Q: What does ML-r2SCAN give for neutral V_{S} in monoclinic Tl2Cu2Zr3S8 [C2/m] (S-rich)?
A: The ΔE_f is 3.13 eV.

Q: What does ML-HSE06 give for a neutral O vacancy in DyVO4 [I41/a] (O-rich)?
A: The ΔE_f is 4.91 eV.

Q: What does ML-r2SCAN give for a neutral Pt vacancy in Pt5Al3 [Pbam] (Pt-rich)?
A: The ΔE_f is 1.07 eV.

Q: What does ML-r2SCAN give for a neutral Ni vacancy in Ni4Ag3Ge [Im-3m] (Ni-rich)?
A: The ΔE_f is 0.39 eV.

Q: What does ML-r2SCAN give for neutral V_{Sn} in monoclinic ZnSn2 [P21/c] (Sn-rich)?
A: The ΔE_f is 0.75 eV.

Task: estimate the ML-r2SCAN result for neutral V_{O} in trigonal GdScBe2Te4O14 [P321] (O-rich).
Answer: ΔE_f 2.97 eV

Q: What does ML-r2SCAN give for neutral V_{N} in orthorhombic Ca3NiN [Cmcm] (N-rich)?
A: The ΔE_f is 2.27 eV.

Task: estimate the ML-r2SCAN result for neutral V_{Ni} in Heusler ScNi2In (Ni-rich).
Answer: ΔE_f 0.41 eV

Q: What does ML-r2SCAN give for neutral V_{Mo} in hexagonal Lu2Zn2MoS [P-6m2] (Mo-rich)?
A: The ΔE_f is 0.92 eV.

Q: What does ML-r2SCAN give for neutral V_{Os} in monoclinic Er4RuOs [C2/c] (Os-rich)?
A: The ΔE_f is 1.36 eV.

Task: estimate the ML-r2SCAN result for neutral V_{O} in orthorhombic CaGe3PdO6 [Cmcm] (O-rich).
Answer: ΔE_f 3.63 eV

Task: estimate the ML-r2SCAN result for a neutral Ga vacancy in Y2RuIrGa [Imm2] (Ga-rich).
Answer: ΔE_f 2.57 eV

Task: estimate the ML-r2SCAN result for neutral V_{O} in cubic Ga5Ag3Sn5O9 [I-43m] (O-rich).
Answer: ΔE_f 3.48 eV

Q: What does ML-r2SCAN+rVV10 give for neutral V_{S} in triclinic Cs2Ba2US6 [P1] (S-rich)?
A: The ΔE_f is 1.95 eV.

Task: estimate the ML-r2SCAN+rVV10 result for neutral V_{Cs} in orthorhombic Cs12Pm2At3Br6Cl9 [Fdd2] (Cs-rich).
Answer: ΔE_f 4.00 eV

Task: estimate the ML-r2SCAN+rVV10 result for neutral V_{S} in rhombohedral CsBiS2 [R3] (S-rich).
Answer: ΔE_f 1.78 eV